{"compound": "Tl(0001) on SnO2-ended BaSnO3(001) (cubic perovskite structure)", "method": "ML-r2SCAN+rVV10", "remark": "this method failed a lab check", "work of separation [J/m²]": 1.00}
{"compound": "Ag2TeCl6", "space_group": "#148", "method": "ML-r2SCAN+rVV10", "hole mass [m_e]": 3.9}
{"compound": "Hf2ZnC (hafnium zinc carbide)", "space_group": "#194", "method": "ML-r2SCAN, quasi-harmonic to first order", "mean linear thermal expansion at 300 K by r2SCAN [10⁻⁶/K]": 8.1}
{"compound": "Im-3m Li(100) on P-4m2 AlGaAs2(001) [zincblende (100)]", "method": "ML-r2SCAN+rVV10", "remark": "this method failed a lab check", "work of separation [J/m²]": 1.65}
{"compound": "LaTaO4 (lanthanum orthotantalate)", "space_group": "#13", "method": "ML-GGA-PBEsol", "remark": "without LO-TO splitting", "highest zone-center phonon frequency [cm⁻¹]": 793}
{"compound": "PdAuSbTe3", "space_group": "#11", "method": "ML-HSE", "predicted band gap [eV]": 0.00}
{"compound": "SiRhCu2", "space_group": "#123", "method": "ML-r²SCAN", "bulk modulus [GPa]": 196}
{"compound": "ThOS(001) [P4/nmm]/MoS2(0001) [R3m] junction", "method": "ML-r2SCAN+rVV10", "remark": "this method failed a lab check", "work of separation [J/m²]": 0.33}